Surrogate-model predictions for materials that may not exist:

[ML-r2SCAN meta-GGA] La₈Al₃In₁₄Ni₇ (#12): estimated electronic band gap = 0.00 eV
[ML-r2SCAN meta-GGA] K₂Ti₂O₃Se₂ (#12): m_h* = 1.17 m_e